Estimates, from a fitted model

Columns: ML-estimated a lattice parameter [Å]; ML-estimated compression modulus [GPa]; ML-estimated θ_D [K]; ML-estimated thermal conductivity λ [W/m·K]; ML-estimated average atomic volume [Å³]
Bi3 Fe18 P1 S16 [I4/mmm] = 6.268, 71, 287, 1.92, 16.15
TeBr4 [P31c] = 8.84, 9.8, 112, 0.52, 35.7
magnesium niobium aluminum carbide Mg1.56Nb0.44AlC [P63/mmc] = 3.436, 101, 543, 17.6, 14.70
Co1.6Mn0.4NiS4 [Fd-3m] = 9.43, 104, 382, 4.07, 15.28
Bi1 Mn1 S4 Sb1 [R-3m] = 5.032, 33.6, 202, 0.90, 23.4
Ba1 Cl1 Mg1 P1 [P4/nmm] = 4.414, 41.5, 306, 2.18, 26.7
calcium bismuth carbide Ca3BiC [Pm-3m] = 5.163, 53, 294, 2.06, 25.1
gadolinium dysprosium oxide Gd5Dy3O12 [Ia-3d] = 11.46, 136, 379, 4.53, 15.39